# Estimates from a network trained on simulations for known or invented materials (not simulated directly)

At the ML-r2SCAN+rVV10 level, LiGa$_{5}$S$_{8}$ in P-42m, #111 (300 K) shows a median τ of heat-carrying phonons of 31.4 ps.
According to ML-r2SCAN, La$_{12}$Hf$_{9}$Ga$_{3}$Au$_{7}$ in P-62m, #189 has an imaginary part of the interband dielectric function at 1.5 eV of 29.9.
According to ML-r2SCAN, against HSE06's band edges, Ag$_{\mathrm{Cd}}$ in CdBe$_{2}$Se$_{3}$ in Fdd2, #43 has a trap depth of the deepest defect level, relative to the nearest band edge of 0.87 eV.
According to ML-r2SCAN+U, Y$_{2}$FeAsO$_{7}$ in Pc, #7 (300 K) has a lattice thermal conductivity at a grain size of 100 nm of 2.70 W/m·K.
According to ML-r2SCAN+rVV10, cubic AlP(100) deposited on tetragonal TmOI(001) has a minimum interfacial distance of 3.28 Å.
According to ML-r2SCAN, SrPt$_{3}$Ag$_{2}$ in P6/mmm, #191 has a lowest plasmon energy ħω_pl of 10.7 eV.
According to ML-r2SCAN, Pd$_{3}$Al$_{4}$ in C2/m, #12 has a 44 component of the elastic stiffness tensor in Voigt notation of 70.6 GPa.
At the ML-r2SCAN level, GaTaO$_{4}$ in C2/m, #12 (300 K) shows a κ$_{L}$ of 9.2 W/m·K.
According to ML-r2SCAN+U, Li$_{6}$Fe$_{2}$SnO$_{7}$ in P4$_{2}$/nmc, #137 has an E(next same-spin CB) − E(lowest CB) of 0.40 eV.
At the ML-r2SCAN level, Ba$_{3}$Sr$_{9}$Zn$_{4}$Sb$_{8}$S$_{36}$ in P-3m1, #164 shows a spacing of the two lowest CBs of 0.15 eV.
According to ML-r2SCAN, Nb$_{7}$Se$_{4}$ in C2/m, #12 has an imaginary part of the interband dielectric function at 0.5 eV of 73.
According to ML-HSE06, KNiReO$_{6}$ in P312, #149 has an electronic polarizability of 16.3 Å³ per formula unit.
At the ML-r2SCAN level, Ba5Mg2TiV4O19 in Pnma shows a normal-incidence reflectivity from ε$_{∞}$ of 0.095.
At the ML-r2SCAN level, Nd2Mo3O12 in P-421m shows a 11 component of the elastic stiffness tensor in Voigt notation of 95 GPa.
At the ML-r2SCAN level, MgAg$_{2}$SiAl in P3m1, #156 shows a R at λ = 450 nm of 59.1 %.
At the ML-r2SCAN level, Mg$_{3}$Pd$_{2}$Ta$_{9}$ in Immm, #71 shows a volume-specific absorption cross-section σ$_{abs}$/V of a small sphere in H₂O (700–1350 nm) of 4.19 μm²/μm³.
At the ML-r2SCAN level, Ba2SnF7 in C2/c shows an α$_{h}$ of 18.3.
At the ML-r2SCAN level, GdPd$_{2}$F$_{3}$ in P6/mmm, #191 shows an imaginary part of the interband dielectric function at 0.75 eV of 2.90.
According to ML-r2SCAN, TlCO3 in P31, trigonal has a predicted band gap in the presence of spin-orbit coupling of 2.83 eV.
At the ML-r2SCAN shifted to the HSE06 gap+SOC level, K2Cs2PbCl6 in C2/m shows an Abbe no. of 24.4.
According to ML-r2SCAN, HfMgFe2Mo4 in Fmmm has a spin polarization of the current of 8 %.
At the ML-r2SCAN+U+rVV10 level, Fe(OH)Cl in C2/m, #12 shows a ρ of 3.23 g/cc.
At the ML-r2SCAN+rVV10 level, Sr$_{3}$CaHf$_{2}$O$_{8}$ in I4/mmm, #139 shows a density of states effective mass for electrons of 1.02 mₑ.
At the ML-r2SCAN level, GaAlSeO$_{6}$ in P4$_{2}$nm, #102 shows a hole polaron binding energy of 227 meV.